These notes report only estimates from a machine-learned model of what the named methods would give, not calculations or measurements. Some random noise has been added.

Applied to the Na_i defect immediately neighbouring C occupying one O site in cuprite Cu2O (remark: all defects neutral), estimated HSE06 gives the defect-defect binding energy as about 1.48 eV.
Note that the estimated HSE06 pair binding energy (energy of the isolated neutral defects minus that of the neutral pair) for the C vacancy and Ti on a host lattice site side by side in C (Fd-3m) is 7.6 eV.
The pair binding energy (neutral charge states, negative if unbound) that estimated HSE06 assigns to the 1NN complex of the Mn_Ge substitutional defect with a single Nb interstitial in Ge (Fd-3m) is 2.8 eV.
Estimated HSE06 | the As vacancy in In0.5Ga0.5As, with In and Ga in alternate (001) planes (the real alloy is mostly random) after capturing the O_i defect | association energy (energy released on pairing, with all species neutral) | about 2.3 eV
As for Mo(110)/A-type sesquioxide-type La2O3(0001) with 13.1 atoms of O per square nanometre between film and substrate (remark: not checked against measurements), the relaxed work of adhesion with estimated r2SCAN comes out at about 0.88 J/m2.
The pairwise binding energy that estimated HSE06 assigns to a complex of the Al interstitial and substitutional Ca on the Ti site at nearest-neighbour separation in TiO2 (P42/mnm) (remark: all defects neutral) is 4.47 eV.
In the case of the Cl_O substitutional defect next to Sr substituting for Sn in litharge-type SnO, the binding energy (separated minus paired, all defects neutral) from estimated HSE06 is about 1.09 eV.
We report the estimated r2SCAN+rVV10 work of separation after relaxation for the Hf(0001)/anti-CdI2-type Ta2C(01-11) interface with S at a coverage of 1.00 ML (remark: this method has passed no lab check, and failed one on pairs that react) as 1.6 J/m2.
